{"formula": "NiAl3", "sg": "No. 62", "case": "(010) slab", "xc": "ML-r2SCAN meta-GGA", "work function [eV]": 4.28}
{"formula": "ZnPdAu3Cl8F3", "sg": "No. 2", "case": "pair of Au_Pd and Pd_Au antisite defects, charge: 0", "xc": "ML-r2SCAN meta-GGA", "energy to exchange two nearby atoms [eV]": 0.92}
{"formula": "NiP/AlN(0001) metal-semiconductor junction", "xc": "ML-r2SCAN meta-GGA", "interface energy [J/m²]": 1.99}
{"formula": "ZnSTe (Te content 68.75%)/AlAs interface, (001) orientation, at the in-plane lattice constant of GaAs", "xc": "ML-HSE06 + SOC", "remark": "this method failed a lab check", "electron barrier from the first layer into the second [eV]": -0.21}
{"formula": "YNi3/GaP(110) metal-semiconductor junction", "xc": "ML-r2SCAN meta-GGA", "interface energy [J/m²]": -0.43}
{"formula": "MgBaPdF6", "sg": "P-31c", "case": "Mg and Ba on each other's sites, charge: 0", "xc": "ML-r2SCAN meta-GGA", "energy to exchange two nearby atoms [eV]": 2.80}
{"formula": "Mg5Ga4Co2Pd15Ru6", "sg": "No. 166", "xc": "ML-r2SCAN meta-GGA", "plasma frequency [eV]": 3.09}
{"formula": "Nb2Ru2SnSi", "sg": "No. 6", "case": "Si vacancy", "xc": "ML-DD-RSH-CAM", "remark": "further charges may be stable", "transition level above valence band (0/-1) [eV]": 0.58}
{"formula": "Sc3Ni5Ir", "sg": "No. 164", "case": "(0001) slab", "xc": "ML-r2SCAN meta-GGA", "surface energy [J/m2]": 1.91}
{"formula": "bilayer Nb2GeTe4", "xc": "ML-r²SCAN+rVV10", "remark": "this method failed a lab check", "work of separation [J/m²]": 0.328}
{"formula": "Zr3Si5As", "sg": "No. 5", "case": "(111) slab", "xc": "ML-r²SCAN+rVV10", "surface energy [J/m2]": 1.76}
{"formula": "Na2PtO3", "sg": "No. 10", "case": "(001) slab", "xc": "ML-r2SCAN meta-GGA", "surface energy [J/m2]": 1.01}
{"formula": "LaPO3", "sg": "No. 63", "case": "O vacancy", "xc": "ML-r²SCAN with HSE06 band edges", "remark": "further charges may be stable", "transition level above valence band (+1/0) [eV]": 1.72}
{"formula": "CsInSiO4", "sg": "C2221", "xc": "ML-r²SCANh", "predicted band gap [eV]": 4.48}
{"formula": "Mg15CdB144C16", "sg": "No. 160", "xc": "ML-r2SCAN meta-GGA", "formation energy [eV/atom]": -0.16}
{"formula": "Ia-3 In2O3(110) contacted by Pm-3n Nb3Pt(110)", "xc": "ML-r²SCAN+rVV10 with HSE06 band edges", "remark": "this method failed a lab check", "electron barrier [eV]": -0.50}
{"formula": "Zr9O2N4", "sg": "No. 67", "xc": "ML-r2SCAN meta-GGA", "formation energy [eV/atom]": -1.79}
{"formula": "Hf2Cu", "sg": "No. 140", "case": "(211) slab", "xc": "ML-r2SCAN meta-GGA", "work function [eV]": 4.04}
{"formula": "amorphous Si-La-Al-O-N (cation ratio Si:La:Al = 83:13:4, N/(N+O) = 0.19)", "xc": "ML-HSE06 hybrid DFT", "remark": "a learned potential made the glass", "predicted gap with tail states [eV]": 4.72}
{"formula": "Y2O3(110) with a Cu(111) overlayer", "xc": "ML-r²SCAN+rVV10 with HSE06 band edges", "electron barrier [eV]": 2.49}
{"formula": "BaWO4", "sg": "P21/c", "case": "Lu on Ba's site, in the growth that favours it most", "xc": "ML-r²SCAN with HSE06 band edges", "remark": "further charges may be stable", "formation energy with Fermi level in mid gap [eV]": 0.10}
{"formula": "Y3Ge", "sg": "No. 67", "xc": "ML-DFT (PBEsol)", "phonon-limited resistivity at 300 K [μΩ cm]": 148}
{"formula": "interface between amorphous Al0.7Ga0.3O1.5 and Si", "xc": "ML-r²SCAN with hybrid band edges", "remark": "a learned potential made the glass; this method failed a lab check", "electron barrier [eV]": 0.68}
{"formula": "amorphous Ag–Sb–Se (10 at.% Ag, 25 at.% Sb and 65 at.% Se)", "xc": "ML-r²SCAN with HSE06's shift", "remark": "a learned potential made the glass; this method failed a lab check", "predicted Tauc gap [eV]": 1.05}